Estimates, from a fitted model

# ML-estimated enthalpy of formation [eV atom⁻¹]; ML-estimated mean atomic volume [Å³/atom]
U2Tl2SiH4S11 -0.82 23
Am5Ga3 (space group No. 193) -0.51 26
ThCo2 -0.25 16.5
Pa2Sb3Br19 -1.02 36
F3Ac -4.44 15.3
BaPuS3 -2.14 26
PuSeO (space group No. 198) -2.65 18.7
Am3NbO4O3 -3.40 13.8